Surrogate-model predictions

We ran surrogate r²SCAN+rVV10 on rhombohedral Y2C(10-14) grown on L12 NbRh3(110) and found that its work of separation (WoS) is 3.96 J m-2. When tetragonal TiAl(101) grown on orthorhombic BaNb2O6(001) is calculated with surrogate r²SCAN+rVV10 (remark: this method failed a lab check: work of separation), the work of separation (WoS) is 1.93 J m-2. When I4/mcm Ta2B(001) on P63/mmc NbSe2(0001) is calculated with surrogate r²SCAN+rVV10, the work of separation (WoS) is 2.57 J m-2. We ran surrogate r²SCAN+rVV10 on rhombohedral NaYS2(10-14) grown on orthorhombic Rb2Se3(010) and found that its work of separation (WoS) is 0.59 J m-2. We ran surrogate r²SCAN+rVV10 on P-3m1 Ti2O(10-10) on Ibam V6Si5(110) and found that its work of separation (WoS) is 4.72 J m-2. When an Y(0001)/Ta-terminated 211 MAX-structured Ta2AlC(0001) stack is calculated with surrogate r²SCAN+rVV10 (remark: this method has passed no lab check, and failed one on pairs that react), the interfacial cleavage energy is 3.42 J m-2. When cubic LuPd(110) grown on orthorhombic ThSe2(001) is calculated with surrogate r²SCAN+rVV10 (remark: this method failed a lab check: work of separation), the work of separation (WoS) is 1.59 J m-2. When hexagonal Hf3Al3C5(0001) grown on L12 HfIr3(111) is calculated with surrogate r²SCAN+rVV10, the work of separation (WoS) is 4.62 J m-2. We ran surrogate r²SCAN+rVV10 on bcc K(100) grown on bcc Cs(100) and found that its work of separation (WoS) is 0.17 J m-2. We ran surrogate r²SCAN+rVV10 on hexagonal PbI2(0001) [4H polytype] grown on cubic GaP(100) and found that its work of separation (WoS) is 0.27 J m-2. We ran surrogate r²SCAN+rVV10 on R-3m B13C2(01-15) on Fdd2 Y3Ge5(001) and found that its work of separation (WoS) is 2.66 J m-2. We ran surrogate r²SCAN+rVV10 on orthorhombic Nb2B3(010) grown on fcc Pt(100) and found that its work of separation (WoS) is 5.5 J m-2. When fcc Ni(100) grown on tetragonal Ta5Si3(211) is calculated with surrogate r²SCAN+rVV10, the work of separation (WoS) is 4.84 J m-2. When hcp Os(0001) grown on hexagonal La(0001) is calculated with surrogate r²SCAN+rVV10, the work of separation (WoS) is 3.72 J m-2. When Cmcm HfSi2(021) on Pnma PtSi(011) is calculated with surrogate r²SCAN+rVV10, the work of separation (WoS) is 2.24 J m-2. When a Ca(111)/ilmenite-structured MgTiO3(0001) stack is calculated with surrogate r²SCAN+rVV10 (remark: this method failed a lab check: a work of adhesion's change between two substrates), the interfacial cleavage energy is 1.83 J m-2. We ran surrogate r²SCAN+rVV10 on fcc Pb(100) grown on orthorhombic Ag2BaSnS4(001) (remark: this method failed a lab check: work of separation) and found that its work of separation (WoS) is 0.48 J m-2. We ran surrogate r²SCAN+rVV10 on cubic Si(100) grown on tetragonal BaMoO4(001) and found that its work of separation (WoS) is 1.11 J m-2. We ran surrogate r²SCAN+rVV10 on L12 ThRh3(110) grown on β-K2SO4(100) (remark: this method failed a lab check: work of separation) and found that its work of separation (WoS) is 0.66 J m-2. When I4/mmm TiAl3(101) on P6/mmm CoSn(20-21) is calculated with surrogate r²SCAN+rVV10, the work of separation (WoS) is 2.96 J m-2. We ran surrogate r²SCAN+rVV10 on orthorhombic Ti6Ge5(010) grown on bcc Na(100) and found that its work of separation (WoS) is 1.11 J m-2. We ran surrogate r²SCAN+rVV10 on tetragonal TiSb2(112) grown on cubic ZrMo2(111) and found that its work of separation (WoS) is 3.91 J m-2. When P63/mmc Hf(10-11) on P63/mmc WSe2(0001) is calculated with surrogate r²SCAN+rVV10 (remark: this method failed a lab check: work of separation), the work of separation (WoS) is 1.6 J m-2. When cubic TiN(100) grown on hexagonal C(0001) is calculated with surrogate r²SCAN+rVV10, the work of separation (WoS) is 0.57 J m-2.